Provenance: each value below was estimated by a machine-learned model emulating the named method, and none was calculated or measured. Some random noise has been added.

Density functional theory with surrogate r2SCAN puts the dopant segregation energy (positive if the dopant prefers the semiconductor interior to every interface site) for an interstitial Zn atom at an interface site in the ZrVSi/Si(001) stack (remark: an idealized interface) at about -0.74 eV.
The surrogate r2SCAN number for the segregation energy (energy change on moving the dopant from inside the semiconductor to its most stable interface site) of Er5Si3 on Ge(001) with one Hf atom in an interstitial position at the interface (remark: an idealized interface) is -2.96 eV.
For the solute segregation energy (energy with the dopant at its preferred interface site less that with it in the semiconductor) for an interstitial Cu atom at the interface that Ge(001) forms with Zr2Si (remark: an idealized interface), the surrogate r2SCAN value is about -1.77 eV.
What does surrogate r2SCAN give for the bulk-to-interface segregation energy of an extra N atom between lattice sites in the interfacial region of Pt3Sn/Si(001) (remark: an idealized interface)? -2.7 eV.
Evaluating the interface segregation energy for the Mn_i defect at the boundary between SiGe(001) and a film of La5Si3 (remark: an idealized interface) with surrogate r2SCAN gives -2.0 eV.
